Surrogate-model predictions

Formula, Space group, System, Method, Result
zinc-blende GaAs, -, Cu_i interstitial beside C replacing an As atom, surrogate HSE06, binding energy when E_F lies at mid-gap 0.53 eV
3C-SiC, -, Al-for-Si substitution complexed with a vanadium interstitial, ML-HSE06, association energy (positive if bound) for (Al_Si–vanadiumᵢ)⁰ formed from Al_Si⁻ + vanadiumᵢ⁺ 0.89 eV
theta-Al2O3, C2/m, "nearest-neighbor pair of an extra, interstitial Cl atom and Si substituting for Al", surrogate HSE06, binding energy evaluated at the valence band's top -0.67 eV
HfO2, Pca21, Al_Hf-Lu_Hf complex, ML-predicted HSE06, pair binding energy (Al_Hf(+1) + Lu_Hf(0) → Al_Hf–Lu_Hf(+1)) 1.28 eV
silicon, -, Bi_Si-Pd_Si pair, ML-predicted HSE06, association energy for Bi_Si(+1) + Pd_Si(0) → Bi_Si–Pd_Si(+1) 0.22 eV
HfZrO4, Pc, "Ga_Hf-Si_Zr pair, an ordered alloy", surrogate HSE06, pair binding energy at total charge 0 0.61 eV